Rough figures, taken from calculations and perturbed at random.

The entry for PtS$_2$/Mo$_{0.25}$W$_{0.75}$Se$_2$ bilayer (remark: this method failed a lab check: barrier for holes) records the approximate r2SCAN+rVV10 with HSE06 band edges hole barrier from the lower sheet into the upper as 1.61 eV.
Using approximate DFT (r2SCAN), we find that the migration barrier (in all three dimensions) for Ru migration by the interstitial mechanism in CdTe (F-43m, zinc-blende, charge 0, unpaired electrons: 2) (remark: The search reached its limit of time before it had tried every likely hop, so a lower path is likelier than usual) is about 0.32 eV.
Applied to Sn solute in Ag at 500 K, approximate DFT (r2SCAN) gives the segregation energy at the deepest site as -0.1 eV.
The table lists the approximate r2SCAN+rVV10 with HSE06 band edges electron barrier for tetragonal CdSnAs$_2$(110) contacted by tetragonal Mo$_5$Si$_3$(110) (remark: this method failed a lab check: a barrier's change between two metals on one substrate) as about -0.3 eV.
Based on approximate DFT (r2SCAN), the solute-vacancy binding energy (positive if they attract) for vacancy-mediated Cr diffusion on the Rh sublattice in fcc Rh (Fm$\bar{3}$m) is estimated at about -0.1 eV.
The approximate r2SCAN+rVV10 with HSE06 band edges value of the electron barrier from the lower sheet into the upper for Mg(OH)$_2$/ZrSSe bilayer (remark: unreliable, as it has next to no gap) is 3.20 eV.
With approximate hybrid DFT (HSE06), the binding energy (positive if they attract) (Fermi level at the conduction band's bottom) for a Cd-on-Ga substitution neighboring a S-on-P substitution in zinc-blende GaP (F$\bar{4}$3m) is about 0.80 eV.
For reference, the approximate HSE06+SOC electron barrier from the first layer into the second for the HgZnSe (Hg content 12.5%)/HgZnS (Hg content 62.5%) interface grown on GaAs(001) is -1.08 eV.
